Crystal & Space group & System & Method & Energy of formation [eV] \\
\hline
monoclinic Ge$_{4}$Sb$_{2}$O$_{13}$ & #5 & neutral O vacancy defect (Vac$_{O}$), O-rich & ML-DFT (r2SCAN) & 2.64 \\